Provenance: each value below was estimated by a machine-learned model emulating the named method, and none was calculated or measured. Some random noise has been added.

The surrogate DFT-r2SCAN functional places the segregation energy (minimum dopant energy over interface sites minus its energy within the semiconductor) for the Ge_Si substitutional defect at the plane of contact between Cr and Si(111) (remark: an idealized interface) at -0.3 eV.
Checked the surrogate DFT-r2SCAN segregation energy (negative when the best interface site is more stable than a site inside the semiconductor) for an interface between LaGe and Si(001) containing substitutional C on the Si site (remark: an idealized interface) and got -0.03 eV.
Within the surrogate DFT-HSE06 approximation, the pairing energy (neutral defects, energy cost of separating the pair) for a substitutional Au impurity at the Ge site paired with a Co interstitial in zinc-blende Si0.5Ge0.5 (alloy in an ordered configuration) takes the value 1.1 eV.
For a system consisting of Cu(111) deposited over Cr at a coverage of 1/2 ML on Ti-terminated TiB₂(0001) (remark: not checked against measurements), the surrogate DFT-r2SCAN relaxed separation work is 3.13 J/m².
Modelling the Te_Si substitutional defect at the interface of Si(001) with an overlayer of Ta₂AlC (MAX phase) (remark: an idealized interface) with surrogate DFT-r2SCAN, one finds that the segregation energy (negative when the best interface site is more stable than a site inside the semiconductor) is about -1.67 eV.
The table lists the surrogate DFT-HSE06 binding energy Eb (positive = bound) for neutral defects for Mg on Y's site next to interstitial H in cubic Y2O3 (Ia-3) as about 5.3 eV.
The interstitial trapping energy obtained with surrogate DFT-HSE06 for diamond cubic Si (Fd-3m) containing an interstitial Fe atom attached to a vacancy whose nearest neighbours include four In (remark: all defects neutral) is about 1.8 eV.
For Sc on Ga's site next to Y on Ga's site in wurtzite GaN (P63mc), the binding energy of the complex (neutral defects, isolated defects minus complex) at the surrogate DFT-HSE06 level of theory is 0.8 eV.
For reference, the surrogate DFT-r2SCAN separation energy per unit area (after relaxation, impurity kept on the side that minimizes the energy) for Na(110) on baddeleyite-type ZrO₂(111) with 14.2 atoms of Mg per square nanometre between them (remark: not checked against measurements) is 0.8 J/m².
For the Ta-Te pair (Ta_{Ti}–Te_{O}) in tetragonal strontium titanate (I4/mcm), the binding energy (positive if they attract) (between neutral defects) expected from surrogate DFT-HSE06 is -0.4 eV.
The binding energy (positive if they attract) (between neutral defects) for the complex formed by a S-for-Si substitution and a C-for-Si substitution (S_Si–C_Si) in zinc-blende SiGe (F-43m, ordered mixed crystal), according to surrogate DFT-HSE06, is 0.2 eV.
The surrogate DFT-HSE06 value of the E_bind (neutral pair from neutral constituents, positive = bound) for a complex of a vacant Ga site and Re incorporated on the In sublattice in CuAu-I ordered In0.5Ga0.5As (ordered arrangement of the alloy atoms) is 0.6 eV.
We consider Sc at an interstitial site at the interface between YSb and Ge(001) (remark: an idealized interface), for which the surrogate DFT-r2SCAN energy of segregation (dopant at the optimal interface site minus dopant in the semiconductor) is about -1.8 eV.
For the binding energy (positive if they attract) (between neutral defects) of a Pt interstitial defect neighboring a substitutional S impurity in diamond cubic Si (Fd-3m, No. 227), surrogate DFT-HSE06 yields 1.41 eV.
The surrogate DFT-HSE06 value of the binding energy (positive if they attract) (between neutral defects) for the aluminum interstitial neighboring a substitutional barium atom in Si is 2.83 eV.
The table lists the surrogate DFT-HSE06 E<sub>b</sub> for neutral defects (positive = bound) for the Ti<sub>Ge</sub>–C<sub>i</sub> pair in Ge as about 2.5 eV.
For reference, the surrogate DFT-HSE06 binding energy (positive if they attract) (between neutral defects) for the Fe-Nb pair (Feᵢ–Nb_Be) in wurtzite beryllium oxide (P6₃mc) is about -0.4 eV.
As for a ruthenium interstitial defect adjacent to a nitrogen interstitial defect (Ru$_{i}$–N$_{i}$) in Si-I, the binding energy of the complex (positive = bound) for neutral defects with surrogate DFT-HSE06 comes out at about 1.9 eV.
